Estimated by a model fitted to DFT

At the ML-estimated r²SCAN+rVV10 level, the LaRu2(100)/TiO2(112) [I4_1/amd] interface (remark: this method failed a lab check: work of separation) shows a work of separation of 2.03 J/m².
According to ML-estimated r²SCAN+rVV10, the ScPd3(110)/NbTe4(110) interface has a work of separation of 2.15 J/m².
According to ML-estimated r²SCAN+rVV10, a film of Cd(0001) on NiSi(011) (remark: this method has passed no lab check, and failed one on pairs that react) has a work of separation of 1.59 J/m².
According to ML-estimated r²SCAN+rVV10, P4/nmm BiOF(001) on P-4m2 Si3Ge(110) [diamond structure (100)] has a work of separation of 1 J/m².
According to ML-estimated r²SCAN+rVV10, the W2B(101)/MoGe2(100) interface has a work of separation of 4.05 J/m².
At the ML-estimated r²SCAN+rVV10 level, a film of Al3Sc(111) on Ti2N(110) (remark: this method has passed no lab check, and failed one on pairs that react) shows a work of separation of 2.96 J/m².
According to ML-estimated r²SCAN+rVV10, the NiTe2(0001)/MgAu(100) interface has a work of separation of 1.49 J/m².
According to ML-estimated r²SCAN+rVV10, the CrB(010)/SnSe(010) [Cmcm] interface (remark: this method failed a lab check: work of separation) has a work of separation of 2.1 J/m².
At the ML-estimated r²SCAN+rVV10 level, In(101) on W2B(101) (CuAl2 structure) (remark: this method has passed no lab check, and failed one on pairs that react) shows a work of separation of 2.84 J/m².
According to ML-estimated r²SCAN+rVV10, the Ta(100)/SrPd2(111) interface has a work of separation of 2.62 J/m².
According to ML-estimated r²SCAN+rVV10, the Sn(100)/CoGe(001) interface has a work of separation of 2.61 J/m².
According to ML-estimated r²SCAN+rVV10, the BaSrTi2O6(110) [perovskite (100)]/AlInAs2(001) [zincblende (100)] interface has a work of separation of 1.25 J/m².
At the ML-estimated r²SCAN+rVV10 level, the WP2(021)/NdTe(100) interface shows a work of separation of 1.71 J/m².
At the ML-estimated r²SCAN+rVV10 level, the Rh(100)/AgAlO2(10-10) interface (remark: this method failed a lab check: work of separation) shows a work of separation of 1.85 J/m².
At the ML-estimated r²SCAN+rVV10 level, Pnma CaTiO3(100) on Fm-3m K2S(110) shows a work of separation of 0.83 J/m².
At the ML-estimated r²SCAN+rVV10 level, the CaI2(0001)/RbSmSe2(0001) interface shows a work of separation of 0.18 J/m².